Estimates for ideal, clean interfaces

- Pbcn Mo2C(010) on R-3c Cr2O3(01-12): ML-predicted r2SCAN+rVV10 (remark: this method failed a lab check: work of separation) work of separation 2.8 J m-2
- Pm-3m HoMg(100) on Pnnm PtGe2(110): ML-predicted r2SCAN+rVV10 work of separation 3.07 J m-2
- film of Hf5Ge3(10-10) on MoB(001): ML-predicted r2SCAN+rVV10 work of separation 4.53 J m-2
- film of MoP(10-10) on Co2AlSi2(0001): ML-predicted r2SCAN+rVV10 work of separation 2.51 J m-2
- TiN(001) on TaN-ended TaN(11−21) (ε-TaN structure): ML-predicted r2SCAN+rVV10 (remark: this method has passed no lab check, and failed one on pairs that react) work of separation 2.49 J m-2
- film of YAg(100) on Fe(110): ML-predicted r2SCAN+rVV10 work of separation 3.56 J m-2
- Pm-3m YZn(111) on I-42d SiO2(101): ML-predicted r2SCAN+rVV10 (remark: this method failed a lab check: work of separation) work of separation 2.88 J m-2
- P-3m1 SrMg2N2(10-11) on P212121 BaSiO3(001): ML-predicted r2SCAN+rVV10 work of separation 0.75 J m-2
- film of TiAl(101) on MoP(10-10): ML-predicted r2SCAN+rVV10 work of separation 3.44 J m-2
- film of Nb5Si3(100) on TiSi(210): ML-predicted r2SCAN+rVV10 work of separation 3.57 J m-2
- film of CuRhO2(01-12) on Mg3NF3(100): ML-predicted r2SCAN+rVV10 work of separation 1.78 J m-2
- film of HfW2(111) on FeBO3(0001): ML-predicted r2SCAN+rVV10 (remark: this method failed a lab check: work of separation) work of separation 3.03 J m-2
- film of TmAu(111) on tetragonal MoO2(101): ML-predicted r2SCAN+rVV10 work of separation 3.07 J m-2
- Mg(0001) bonded to B-ended ZrB2(0001) (aluminium diboride structure): ML-predicted r2SCAN+rVV10 (remark: this method has passed no lab check, and failed one on pairs that react) work of separation 4.01 J m-2
- film of Ta(100) on SnSe2(0001): ML-predicted r2SCAN+rVV10 (remark: this method failed a lab check: work of separation) work of separation 3.87 J m-2
- La(111) bonded to CaWO4(112) (scheelite structure): ML-predicted r2SCAN+rVV10 (remark: this method failed a lab check: a work of adhesion's change between two substrates) work of separation 1.18 J m-2
- film of PtSi(011) on Rb2HgO2(110): ML-predicted r2SCAN+rVV10 (remark: this method failed a lab check: work of separation) work of separation 1.53 J m-2
- film of HfTe2(0001) on TiAl(110): ML-predicted r2SCAN+rVV10 work of separation 0.92 J m-2
- film of Ir4Si5(100) on ZrTe2(0001): ML-predicted r2SCAN+rVV10 work of separation 0.74 J m-2
- film of PbF2(110) on ZnGa2O4(110): ML-predicted r2SCAN+rVV10 work of separation 1.06 J m-2
- P6/mmm TiB2(0001) on P-3m1 Ta2C(0001): ML-predicted r2SCAN+rVV10 work of separation 7.75 J m-2
- film of Mo(111) on Sc5Si3(10-10): ML-predicted r2SCAN+rVV10 work of separation 3.68 J m-2
- I41/amd YSi2(001) on Cmc21 Bi2SiO5(110): ML-predicted r2SCAN+rVV10 (remark: this method failed a lab check: work of separation) work of separation 0.82 J m-2
- film of SiC(110) [F-43m] on KErTe2(10-14): ML-predicted r2SCAN+rVV10 work of separation 1.23 J m-2
- R-3m CuCrO2(01-12) on I-42d ZnSnAs2(110): ML-predicted r2SCAN+rVV10 work of separation 0.68 J m-2
- Pm-3m MgPd(111) on Pm-3m HoTl(100): ML-predicted r2SCAN+rVV10 work of separation 3.09 J m-2
- P63/mmc Ti2GaN(0001) on Pnma BaH2(001): ML-predicted r2SCAN+rVV10 (remark: this method failed a lab check: work of separation) work of separation 1.49 J m-2
- film of Nb2GaC(0001) on Ge(100): ML-predicted r2SCAN+rVV10 (remark: this method failed a lab check: work of separation) work of separation 3.18 J m-2
- P63/mmc MnAs(10-10) on I4/mmm NbGa3(001): ML-predicted r2SCAN+rVV10 work of separation 2.05 J m-2
- film of PtS(100) on SrIn2P2(0001): ML-predicted r2SCAN+rVV10 work of separation 2.18 J m-2
- film of CaWO4(001) on Cs2SnCl6(100): ML-predicted r2SCAN+rVV10 work of separation 0.23 J m-2
- P63/mmc MnAs(10-11) on Fm-3m AcH2(111): ML-predicted r2SCAN+rVV10 work of separation 1.62 J m-2